Rough figures, taken from calculations and perturbed at random.

The approximate HSE06 hybrid DFT number for the binding energy (positive if they attract) (Ga_Al(0) + La_Al(0) → Ga_Al–La_Al(0)) of a Ga-on-Al substitution complexed with a La-on-Al substitution in alpha-Al$_{2}$O$_{3}$ (#167) is -0.05 eV.
The entry for N on Si's site next to a vacancy of Si in diamond cubic Si (Fd-3m) records the approximate r2SCAN meta-GGA binding energy (positive if they attract) (N_Si(0) + v_Si(0) → N_Si–v_Si(0)) as 2.09 eV.
With approximate PBE0, the binding energy (positive if they attract) (F_O(+1) + Hf_Al(+1) → F_O–Hf_Al(+2)) for a F-on-O substitution complexed with a Hf-on-Al substitution in alpha-Al$_{2}$O$_{3}$ is -0.18 eV.
If approximate HSE06 hybrid DFT is used for a B-on-Ga substitution complexed with a Be interstitial in α-GaN, the resulting binding energy (positive if they attract) (Fermi level at the valence band's top) is 1.00 eV.
Here the binding energy (positive if they attract) (Fermi level at the conduction band's bottom) for a N-on-O substitution complexed with a vacant Ga site in β-Ga$_{2}$O$_{3}$ (remark: N_O–v_Ga(-4) may not be converged; N_O–v_Ga can rearrange into a lower defect; v_Ga can rearrange into a lower defect) is given by approximate HSE06 hybrid DFT as -1.11 eV.
In approximate HSE06 hybrid DFT, the binding energy (positive if they attract) (Fermi level at the host's own trapped hole's level) associated with a Hf-on-La substitution complexed with an Y-on-La substitution in hexagonal La$_{2}$O$_{3}$ is -0.1 eV.
[approximate PBE0] The binding energy (positive if they attract) (Ga_Hf(-1) + Y_Zr(-1) → Ga_Hf–Y_Zr(-2)) for a Ga-on-Hf substitution complexed with an Y-on-Zr substitution in monoclinic ZrHfO$_{4}$ (#7, ordered alloy phase) is 0.18 eV.
Estimated binding energy (positive if they attract) (Mg_Hf(-2) + N_O(+1) → Mg_Hf–N_O(-1)) for a Mg-on-Hf substitution complexed with a N-on-O substitution in monoclinic ZrHfO$_{4}$ (#7, ordered alloy phase) (approximate PBE0): 0.67 eV.
Checked the approximate HSE06 hybrid DFT binding energy (positive if they attract) (Fermi level at the host's own trapped hole's level) for S on O's site next to S on O's site in β-Ga2O3 (C2/m) (remark: S_O–S_O(+4) may not be converged; the host may rearrange around S_O–S_O(+4); S_O(+4) may not be converged; the host may rearrange around S_O(+4)) and got -4.04 eV.
The binding energy (positive if they attract) (Mg_Ga(-1) + P_N(+1) → Mg_Ga–P_N(0)) for a Mg-on-Ga substitution complexed with a P-on-N substitution in wurtzite GaN (remark: Mg_Ga–P_N can rearrange into a lower defect), according to approximate r2SCAN meta-GGA, is 0.28 eV.
The approximate HSE06 hybrid DFT data give the binding energy (positive if they attract) (Fermi level at mid-gap) for Ge on Si's site next to a vacancy of O in α-quartz SiO2 (P3221) as about 1.28 eV.
